Values estimated by a neural network for known or invented materials (not first-principles results)

[ML-DFT-r2SCAN] monoclinic Ga1 Hg1 In1 S2 Te2 [C2]: electronic contribution to the dielectric constant from r2SCAN = 8.0
[ML-DFT-HSE06] monoclinic Al2 Se5 [C2/m]: predicted bandgap = 1.98 eV
[ML-DFT-r2SCAN] aluminium, Ti as a dilute alloying solute: solution energy relative to the elemental solute = -1.15 eV
[ML-DFT-r2SCAN] tetragonal Bi2 Fe1 S4 [I-4]: predicted bandgap = 0.44 eV
[ML-r2SCAN+rVV10] amorphous (Nb₂O₅)₀.₃₉₁(BaO)₀.₄₃₈(Al₂O₃)₀.₁₇₂ (remark: a learned potential made the glass): formation energy per atom (E_form) = -3.10 eV/atom
[ML-r2SCAN+D3] amorphous As53Sb5Ge23S19 (remark: a learned potential made the glass): formation energy per atom (ΔEf) = 0.01 eV/atom
[ML-DFT-r2SCAN] monoclinic As1 K2 Li1 O4 [P2₁/c]: hole eff. mass = 13.0 m0
[ML-r2SCAN+rVV10] amorphous Zr₄₆Sb₃₃S₂₁ (at.%) (remark: a learned potential made the glass): formation energy per atom (E_form) = -0.82 eV/atom